Approximate values: calculated results with some random noise added.

Within the approximate r²SCAN approximation, the lowest total energy found for defects 3.32 Å apart minus that of the nearest pair in the 0 charge state for the fluorine-aluminum pair (F_O–Al_Si) in zircon (ZrSiO₄) takes the value 0.73 eV.
Note that the approximate r²SCAN lowest total energy found for defects 5.35 Å apart minus that of the nearest pair in the +2 charge state for the zirconium-zirconium pair (Zr_Y–Zr_Y) in cubic Y₂O₃ is -0.14 eV.
Turning to the nitrogen-aluminum pair (N_O–Al_Y) in C-type Y₂O₃, the approximate r²SCAN lowest total energy found for defects 4.22 Å apart minus that of the nearest pair in the -1 charge state amounts to 0.2 eV.
Here the lowest total energy found for defects 4.47 Å apart minus that of the nearest pair in the -3 charge state for the scandium-carbon pair (Sc_Zr–C_O) in m-ZrO₂ is given by approximate r²SCAN as -0.3 eV.
With exchange and correlation described by approximate r²SCAN, the lowest total energy found for defects 4.37 Å apart minus that of the nearest pair in the -1 charge state for the sulfur-lithium pair (S_N–Li_Al) in wurtzite AlN is about 1.16 eV.
The lowest total energy found for defects 4.5 Å apart minus that of the nearest pair in the 0 charge state that approximate r²SCAN assigns to the boron-boron pair (B_Ga–B_Ga) in hexagonal GaN is -0.37 eV.
System: the scandium-germanium pair (Sc_Si–Ge_Si) in 4H-SiC; functional: approximate r²SCAN; lowest total energy found for defects 4.36 Å apart minus that of the nearest pair in the -1 charge state: 0.1 eV.
For the indium-carbon pair (In_Ga–C_N) in wurtzite GaN, approximate r²SCAN gives the lowest total energy found for defects 3.73 Å apart minus that of the nearest pair in the -1 charge state as -0.30 eV.
If you need the lowest total energy found for defects 4.54 Å apart minus that of the nearest pair in the -3 charge state for the lutetium-barium pair (Lu_Hf–Ba_Hf) in monoclinic HfO₂ (#14), approximate r²SCAN gives about -0.25 eV.
The approximate r²SCAN result for the lowest total energy found for defects 3.92 Å apart minus that of the nearest pair in the +2 charge state of F on O's site next to Si on Ga's site in InGaZnO4 (P2/m, an ordered alloy) is about -0.1 eV.
Approximate r²SCAN predicts the lowest total energy found for defects 4.02 Å apart minus that of the nearest pair in the 0 charge state for F on O's site next to Sc on Hf's site in HfO2 (Pca21) to be about 0.35 eV.
Method: approximate r²SCAN; property: lowest total energy found for defects 4.14 Å apart minus that of the nearest pair in the +3 charge state; structure: Si on Al's site next to a vacancy of O in rhombohedral LaAlO3 (R-3c); value: about 0.24 eV.
We consider C on O's site next to La on Hf's site in HfZrO4 (Pc, an ordered alloy), for which the approximate r²SCAN lowest total energy found for defects 4.43 Å apart minus that of the nearest pair in the -3 charge state is about -0.3 eV.
